At the ML-r2SCAN+U and r2SCAN+U+rVV10 level, C$_8$HN$_4$O$_2$Rb (P2$_1$/c) shows an optical permittivity ε$_{opt}$ of 3.21. At the ML-r2SCAN+rVV10 level, a-B$_{0.36}$Si$_{0.33}$Zr$_{0.31}$O$_{1.82}$ (remark: a learned potential made the glass) shows a Young's modulus of 65 GPa. According to ML-DFT (r2SCAN), GeLaZr (P4/nmm) has a predicted band gap of 0.00 eV. At the ML-r2SCAN+rVV10 level, amorphous silicon-carbon-nitrogen (74 at.% Si, 16 at.% C and 10 at.% N, ρ = 2.655 g/cm³) (remark: a learned potential made the glass) shows a Young's modulus of 169 GPa. According to ML-hybrid DFT (HSE06), the point defect Fe$_\text{Sn}$ in OSSn (P3m1) (remark: further charges may be stable) has a donor level (0/+) above E$_v$ of 0.13 eV. At the ML-hybrid DFT (HSE06) level, Al$_2$InP$_3$ (Imm2) shows a predicted band gap of 2.27 eV. According to an ML model of a dielectric-dependent hybrid+SOC, the interface of SrHfO$_3$ with BaTi$_{0.75}$Ge$_{0.25}$O$_3$ on LaAl$_{0.25}$Sc$_{0.75}$O$_3$(001) (remark: this method failed a lab check) has a conduction band offset ΔE$_c$ (positive if lower in SrHfO$_3$) of -2.33 eV. At the ML-hybrid DFT (HSE06) level, the Ag$_2$FeSe$_4$Sn (001) surface (I-42m) (from the bulk band edges) shows an IP of 5.44 eV. According to ML-r2SCAN+rVV10, BiLa$_4$NSn (Cmcm) has a plasma frequency of 2.05 eV. At the ML-HSE06+SOC level, the interface of Hg$_{0.25}$Mg$_{0.75}$S$_{0.4375}$Se$_{0.5625}$ with In$_{0.875}$Al$_{0.125}$P on InP(001) (remark: this method failed a lab check) shows a valence band offset ΔE$_v$ (positive if lower in In$_{0.875}$Al$_{0.125}$P) of -0.87 eV. According to ML-DFT (r2SCAN), the CCa$_3$O$_5$ (102) surface (I4/mcm) (from the bulk band edges) has an IP of 4.96 eV. At the ML-r2SCAN+rVV10 level, the Br$_2$Fe (110) surface (P-4) shows a surface energy of 0.28 J m-2. According to ML-r2SCAN+rVV10 with HSE06 band edges, monolayer BiOCl on MoSi2(110) (remark: this method failed a lab check) has an n-type Schottky barrier of -0.45 eV. According to ML-r2SCAN+U, CuF$_6$Na$_3$ (R-3) has a m$_e$* of 31 m_e. At the ML model of the study of a defect (r2SCAN, against HSE06's band edges) level, the point defect Ni$_\text{Cu}$ in Cu$_2$GeHgS$_3$Te (Cm) (remark: further charges may be stable) shows an E$_{form}$ (mid-gap Fermi level, growth conditions favoring the defect) of 0.55 eV. According to ML-r2SCAN+rVV10 with HSE06 band edges, a vanadium atom occupying an yttrium lattice site in Se$_5$Y$_2$Zr (Cmcm) (remark: further charges may be stable) has a donor level (0/+) above E$_v$ of 0.28 eV. At the ML-r2SCAN with HSE06 band edges level, the point defect N$_\text{O}$ in BiCuO$_2$ (Immm) (remark: further charges may be stable) shows a donor level (0/+) above E$_v$ of 0.18 eV. According to ML-r2SCAN+rVV10 with HSE06 band edges, monolayer PdSe2 on Cu(110) (remark: this method failed a lab check) has an n-type Schottky barrier of 0.87 eV. According to ML-DFT (r2SCAN), Rh alloyed with Sb (T = 850 K) has an intergranular segregation free energy of -0.64 eV. At the ML-r2SCAN+rVV10 level, LiGa(111) on Si(111) (remark: this method failed a lab check) shows a work of separation (WoS) of 1.79 J m-2. At the ML-r2SCAN with HSE06 band edges level, the point defect C$_\text{S}$ in Ga$_4$S$_7$Sn (Pc) (at the allowed chemical potentials that minimize its formation energy) (remark: further charges may be stable) shows a formation energy with the Fermi level at midgap of 2.89 eV. At the ML model of a learned potential level, amorphous tantalum silicon oxynitride (Ta$_{0.66}$Si$_{0.34}$O$_{1.499}$N$_{0.554}$) shows a specific mass of 5.80 g/cc. At the ML-DFT (r2SCAN) level, a single Pt ↔ Sb site swap in Pt$_2$SbSnSr (P4/nmm) (charge: 0) shows a defect formation energy E$_{form}$ of a closely spaced antisite pair of 1.94 eV. According to ML-r2SCAN with HSE06 band edges, the point defect Ga$_\text{Ge}$ in Al$_2$Ge$_2$O$_7$ (C2/c) (at the allowed chemical potentials that minimize its formation energy) (remark: further charges may be stable) has a formation energy with the Fermi level at midgap of 0.91 eV.